Compound & Method & Remark & Form. energy [eV per atom] \\
\hline
amorphous Cs32Si11Se53S4 & ML-r2SCAN+D3 & a learned potential made the glass & -0.94 \\
melt-quenched amorphous Si$_5$Te$_5$Se$_{33}$S$_{57}$ (at.%) & ML-r2SCAN+D3 & a learned potential made the glass & -0.01 \\